# ML estimates for possibly hypothetical materials (not first-principles results)

Calculations on ScPt(110)/MgO(100) with ML-r2SCAN+rVV10 with HSE06 band edges (remark: this method failed a lab check) yield a barrier height Φ_Bn of 2.5 eV.

Calculations on VB(010)/ZnSiO₃(110) with ML-r2SCAN+rVV10 with HSE06 band edges (remark: this method failed a lab check) yield a barrier height Φ_Bn of 1.6 eV.

Calculations on Sn(100)/rhombohedral LaAlO₃(101̄4) with ML-r2SCAN+rVV10 with HSE06 band edges (remark: this method failed a lab check) yield a barrier height Φ_Bn of 1.4 eV.

Calculations on Pd₂B(010)/LiOH(001) with ML-r2SCAN+rVV10 with HSE06 band edges (remark: this method failed a lab check) yield a barrier height Φ_Bn of 2.8 eV.

With ML-r2SCAN+rVV10 with HSE06 band edges, we obtain for AcH₂(111)/InGaSb₂(001) [zincblende (100)] (remark: this method failed a lab check) a barrier height Φ_Bn of -0.1 eV.

With ML-r2SCAN+rVV10 with HSE06 band edges, we obtain for Au(111)/YNbO₄(221̄) (remark: this method failed a lab check) a barrier height Φ_Bn of 1.9 eV.

Calculations on TiC(100)/NaInS₂(101̄4) with ML-r2SCAN+rVV10 with HSE06 band edges (remark: this method failed a lab check) yield a barrier height Φ_Bn of 1.0 eV.

With ML-r2SCAN+rVV10 with HSE06 band edges, we obtain for MoC(112̄0)/Ta₂O₅(100) (remark: this method failed a lab check) a barrier height Φ_Bn of 0.9 eV.

Calculations on PdHg(101)/Ge₂Sb₂Te₅(0001) with ML-r2SCAN+rVV10 with HSE06 band edges (remark: this method failed a lab check) yield a barrier height Φ_Bn of 0.0 eV.

With ML-r2SCAN+rVV10 with HSE06 band edges, we obtain for Hf₂S(0001)/In₄Sn₃O₁₂(001) (remark: this method failed a lab check) a barrier height Φ_Bn of -0.7 eV.

With ML-r2SCAN+rVV10 with HSE06 band edges, we obtain for FeCo(110)/Ba₂ZnBi₂(010) (remark: this method failed a lab check) a barrier height Φ_Bn of 0.0 eV.

Calculations on Pm-3m Ti3AlN(110) on Pbam PbZrO3(100) with ML-r2SCAN+rVV10 with HSE06 band edges (remark: this method failed a lab check) yield a barrier height Φ_Bn of 1.3 eV.

With ML-r2SCAN+rVV10 with HSE06 band edges, we obtain for I4/mmm TiAl3(112) on R-3m Al4C3(0001) (remark: this method failed a lab check) a barrier height Φ_Bn of 0.8 eV.

Calculations on MoC(101̄0)/BiF₃(010) with ML-r2SCAN+rVV10 with HSE06 band edges (remark: this method failed a lab check) yield a barrier height Φ_Bn of 2.1 eV.

With ML-r2SCAN+rVV10 with HSE06 band edges, we obtain for Fm-3m TaC(100) on F-43m ScAuSn(110) (remark: this method failed a lab check) a barrier height Φ_Bn of 0.3 eV.

Calculations on YMg(110)/HfO₂(010) (Pbca) with ML-r2SCAN+rVV10 with HSE06 band edges (remark: this method failed a lab check) yield a barrier height Φ_Bn of 1.1 eV.